Predictions of a model fitted to DFT (not simulated directly):

We ran ML-DFT-r2SCAN on a (001) slab of Cd1 Mg4 Tl3 [P4/mmm, #123] and found that its surface energy is 0.5 J/m².

When a (101) slab of As1 Ca2 Na1 S4 Y2 [C2/m, #12] is calculated with ML-r²SCAN+rVV10, the surface energy is 0.7 J/m².

We ran ML-DFT-r2SCAN on a (001) slab of Ca3 O9 Sr1 Te1 Zn2 [P2$_1$/c, #14] and found that its surface energy is 1.2 J/m².

We ran ML-DFT-r2SCAN on the (111) surface of InLaPd6B [F-43m] and found that its surface energy is 1.2 J/m².

We ran ML-DFT-r2SCAN on a (001) slab of Ce1 N3 Nb1 [P$\bar{1}$, #2] and found that its surface energy is 1.2 J/m².

When a (210) slab of Al1 Bi1 O3 [Pcca, #54] is calculated with ML-DFT-r2SCAN, the surface energy is 0.7 J/m².

When the (110) surface of SrI2 [I-42d] is calculated with ML-r²SCAN+rVV10, the surface energy is 0.3 J/m².

When a (331) slab of Bi8 Mo9 Tc6 Ti9 [Fm$\bar{3}$m, #225] is calculated with ML-DFT-PBEsol, the surface energy is 1.8 J/m².

When a (131) slab of Cu1 Ni3 S6 Sn1 Zn1 [Cm, #8] is calculated with ML-DFT-r2SCAN, the surface energy is 0.6 J/m².

When a (510) slab of Ge1 Rh1 [C2/m, #12] is calculated with ML-DFT-r2SCAN, the surface energy is 1.4 J/m².

We ran ML-DFT-r2SCAN on a (100) slab of Ba1 La1 Mg1 Nb1 O6 [F$\bar{4}$3m, #216] and found that its surface energy is 1.2 J/m².

When a (001) slab of Nb5 Sb2 Zn1 [I4/mcm, #140] is calculated with ML-DFT-r2SCAN, the surface energy is 1.8 J/m².

We ran ML-DFT-r2SCAN on a (10$\bar{4}$) slab of Li1 Mo6 Se8 Y1 [P1, #1] and found that its surface energy is 0.5 J/m².

When a (010) slab of Ba2 Se13 Ti1 Zn6 [Cmme, #67] is calculated with ML-DFT-r2SCAN, the surface energy is 0.4 J/m².

When the (20-1) surface of Ti8Sn2Te [C2/m] is calculated with ML-DFT-r2SCAN, the surface energy is 1.4 J/m².

When a (100) slab of Ni15 O32 Pd1 Si8 [C2/m, #12] is calculated with ML-r²SCAN+U, the surface energy is 1.7 J/m².

We ran ML-r²SCAN+rVV10 on a (120) slab of O2 Pd1 [Pnma, #62] and found that its surface energy is 1.4 J/m².

When the (001) surface of AlRuLiGe [P21/m] is calculated with ML-DFT-r2SCAN, the surface energy is 0.9 J/m².

When a (11$\bar{2}$1) slab of As2 Cl9 K1 Rb2 [P321, #150] is calculated with ML-DFT-r2SCAN, the surface energy is 0.1 J/m².

We ran ML-DFT-PBEsol on a (211) slab of La1 O6 Te1 Ti1 [F$\bar{4}$3m, #216] and found that its surface energy is 0.4 J/m².

When a (001) slab of K1 O4 P1 Sr1 [Pnma, #62] is calculated with ML-r²SCAN+rVV10, the surface energy is 0.8 J/m².

When a (100) slab of Al1 N3 Zr6 [P2$_1$/m, #11] is calculated with ML-DFT (LDA), the surface energy is 1.9 J/m².

When the (10-14) surface of HfNb3O6 [R-3] is calculated with ML-DFT-r2SCAN, the surface energy is 1.2 J/m².

We ran ML-DFT-r2SCAN on the (11-1) surface of Fe4Ge3As [Pm] and found that its surface energy is 1.3 J/m².